According to ML-r²SCAN, the (001) surface of Li3TaO4 in C2/c (from the bulk band edges) has an electron affinity of 1.81 eV.
According to ML-r²SCAN, the (010) surface of Au2SiSe3 in Cc (from the bulk band edges) has an electron affinity of 4.40 eV.
According to ML-r²SCAN+rVV10, the (4 1 0) surface of orthorhombic Sr3TaP3O in Pnma, No. 62 (from the bulk band edges) has an electron affinity of 2.25 eV.
According to ML-r²SCAN, the (1 0 1) surface of tetragonal AgMg2InS4 in I-42m, No. 121 (from the bulk band edges) has an electron affinity of 4.06 eV.
According to ML-HSE06, the (1 1 0) surface of monoclinic Li3PrZn3As5 in Cc, No. 9 (from the bulk band edges) (remark: 4f levels left out) has an electron affinity of 3.74 eV.
At the ML-r²SCAN level, the (1 1 0) surface of orthorhombic AlB18Te3Se16 in Fmmm, No. 69 (from the bulk band edges) shows an electron affinity of 4.10 eV.
According to ML-HSE06, the (0 1 1) surface of orthorhombic BaBi2O6 in Fddd, No. 70 (from the bulk band edges) has an electron affinity of 5.43 eV.
According to ML-HSE06, the (0 0 1) surface of monoclinic BaSc6Si2O14 in C2/c, No. 15 (from the bulk band edges) has an electron affinity of 0.84 eV.
At the ML-r²SCAN+rVV10 level, the (1 0 0) surface of orthorhombic MgZnSe2 in Pmn21, No. 31 (from the bulk band edges) shows an electron affinity of 3.78 eV.
According to ML-HSE06, the (111) surface of Sr2YTaO6 in C2/m (from the bulk band edges) has an electron affinity of 1.54 eV.
According to ML-r²SCAN, the (11-1) surface of Cs2Pb3 in C2/c (from the bulk band edges) has an electron affinity of 2.01 eV.
At the ML-HSE06 level, the (1-10) surface of Li4AlAg6RuO12 in P-1 (from the bulk band edges) shows an electron affinity of 4.80 eV.
At the ML-r²SCAN level, the (02-21) surface of rhombohedral AgLuS2 in R-3m, No. 166 (from the bulk band edges) shows an electron affinity of 3.58 eV.
At the ML-HSE06 level, the (0 0 1) surface of triclinic Li2Mo2O7 in P-1, No. 2 (from the bulk band edges) shows an electron affinity of 3.90 eV.
According to ML-r²SCAN, the (10-10) surface of YScO3 in P63/mmc (from the bulk band edges) has an electron affinity of 1.89 eV.
At the ML-HSE06 level, the (1 0 -1) surface of monoclinic ScTa3N6 in P21/m, No. 11 (from the bulk band edges) shows an electron affinity of 4.41 eV.
According to ML-r²SCAN, the (0 0 1) surface of orthorhombic Y3NS3 in Pnma, No. 62 (from the bulk band edges) has an electron affinity of 4.15 eV.
According to ML-HSE06, the (0 1 0) surface of monoclinic Ca2Ta2O7 in C2/m, No. 12 (from the bulk band edges) has an electron affinity of 0.75 eV.
At the ML-HSE06 level, the (0 1 0) surface of monoclinic P2Se2O9 in Cc, No. 9 (from the bulk band edges) shows an electron affinity of 4.99 eV.
According to ML-r²SCAN, the (20-1) surface of Au2In2SeS3 in C2 (from the bulk band edges) has an electron affinity of 4.58 eV.
At the ML-r²SCAN+U level, the (100) surface of NiTa2O6 in P42/mnm (from the bulk band edges) shows an electron affinity of 5.00 eV.
At the ML-HSE06 level, the (11-20) surface of hexagonal AlO(NO3) in P61, No. 169 (from the bulk band edges) shows an electron affinity of 3.94 eV.
At the ML-HSE06 level, the (1 0 0) surface of orthorhombic YGaGeO5 in Pbam, No. 55 (from the bulk band edges) shows an electron affinity of 2.35 eV.
According to ML-r²SCAN, the (0 0 1) surface of triclinic Si3HgTe2Au2Se5O in P-1, No. 2 (from the bulk band edges) has an electron affinity of 4.38 eV.
According to ML-r²SCAN, the (0 0 1) surface of tetragonal EuBi2O4I in P4/mmm, No. 123 (from the bulk band edges) has an electron affinity of 5.96 eV.
At the ML-HSE06 level, the (7 1 0) surface of monoclinic CsCu2Bi3Te6 in C2/m, No. 12 (from the bulk band edges) shows an electron affinity of 3.80 eV.
According to ML-HSE06, the (1 1 0) surface of monoclinic FeIn15O24 in C2, No. 5 (from the bulk band edges) has an electron affinity of 4.28 eV.
At the ML-r²SCAN+U level, the (0 1 0) surface of monoclinic Na3Co2F7 in C2, No. 5 (from the bulk band edges) shows an electron affinity of 1.77 eV.
According to ML-HSE06, the (1 0 0) surface of cubic Ba3SrMoS2O13 in Fm-3m, No. 225 (from the bulk band edges) has an electron affinity of 2.67 eV.
At the ML-HSE06 level, the (10-11) surface of In4C3 in R-3m (from the bulk band edges) shows an electron affinity of 3.60 eV.
At the ML-r²SCAN+U level, the (011) surface of Ni3(BSe3)2 in Pnnm (from the bulk band edges) shows an electron affinity of 4.81 eV.
According to ML-r²SCAN, the (1 0 0) surface of tetragonal In2TiO6 in P42/mnm, No. 136 (from the bulk band edges) has an electron affinity of 6.31 eV.